Estimates, from a fitted model

For each compound: ML-estimated band-gap energy [eV]; ML-estimated bulk modulus [gigapascals]
Rb2Co(H2As2S7)2·2H2O | 2.25 15.9
thallium copper sodium sulfide TlCu0.98Na0.02S2 | 1.21 61
BiS0.92Se0.08Br | 1.84 26.6
Li2Al2SiS6 | 4.43 35.8
Mn2MoTeO6 | 2.70 64
Sn1.95Ge0.05OS | 1.30 31.2
EuH5C4SB0.2N1.8O7 | 3.14 31.9
barium erbium sulfide Ba3Er2S6 | 2.87 54
P2Te3 (space group P21/c) | 1.35 19.6
Ge4P4Os | 1.40 113
ScHI4 | 2.90 11.2
ZrS0.57Se1.43 | 1.24 36.8
Na0.4K0.1GePb1.75S4 | 2.08 31.3
HfS1.91Te0.09 | 1.52 38.5
Ge0.99Sn0.01S | 1.58 36.7
Ba2ErNbO6 | 3.79 149